{"formula": "Be₈Al₃Ga₉Sb₁₂Te₈", "sg": "I4/mcm, No. 140", "xc": "ML-r²SCAN", "electronic part of the relative permittivity at the r²SCAN level": 11}